Estimated by a model fitted to DFT

1. HfO2 (space group Pca21), In on Hf's site next to Si on Hf's site: estimated HSE06 E_bind for neutral defects (positive means attraction) 0.81 eV
2. monoclinic O₂Zr, nearest-neighbor F_O–Crᵢ pair: ML-estimated HSE06 E_bind for neutral defects (positive means attraction) 0.68 eV
3. α-quartz O₂Si (space group #154), nearest-neighbor S_O–Fᵢ pair: surrogate HSE06 E_bind for Fermi energy at the conduction band edge (positive means attraction) 0.57 eV
4. ordered Hf₀.₅Zr₀.₅O₂ (space group #7), nearest-neighbor Si_Hf–Cuᵢ pair, an ordered alloy: ML-HSE06 E_bind for Si_Hf[0] + Cuᵢ[2+] → (Si_Hf-Cuᵢ)[2+] (positive means attraction) 1.15 eV